Estimates, from a fitted model

# ML-estimated Young's modulus [GPa]; ML-estimated characteristic Debye temperature [kelvin]; ML-estimated volume per atom [Å³]; ML-estimated melting point [K]
Co3TaZrGeC3 = 290, 460, 11.41, 1858
Al12Si3MoC13 = 282, 770, 11.25, 2079
Zr0.5133Ti0.3717Cr0.112O0.0018 = 80, 240, 19.88, 1471
Co0.06Ni0.94As2 = 161, 360, 15.97, 1160
Cs0.25Li0.75 (Im-3m, No. 229) = 6.0, 140, 38.5, 429
VTiGa = 178, 420, 15.25, 1657
Pd2Bi2O7 = 177, 360, 12.56, 1307
PdAlF = 115, 320, 13.40, 1169